# Neural-network predictions for materials that may not exist (not calculations)

According to ML-r2SCAN, the (40-1) surface of Cu3Te4 (space group C2/m) has a surface energy of 0.21 J m-2.